1. double perovskite Ca2GaTaO6: ML-r2SCAN (remark: without LO-TO splitting) highest zone-center phonon frequency 821 cm-1
2. AgCu2TaSe4 in P-42m, no. 111: ML-r2SCAN hole mass 0.8 m_e
3. NaTaO2 in P-6m2: ML-r2SCAN hole mass 0.6 m_e
4. In2Gd3O12 in Pbcn, no. 60, In–Gd antisite pair, charge: 0: ML-r2SCAN energy to exchange two nearby atoms 0.9 eV
5. Sr6IrRu2O12 in P4/mmm: ML-HSE06 estimated band gap 0.0 eV
6. copper containing dissolved magnesium at 850 kelvin: ML-r2SCAN free energy of segregation to grain boundaries -0.4 eV
7. CaZn3Si3Ag2Au3 in F-43m, no. 216: ML-r2SCAN formation energy -0.1 eV/atom
8. Na2SrCaBr6 in R3: ML-r2SCAN+rVV10 mean electron effective mass 0.4 m_e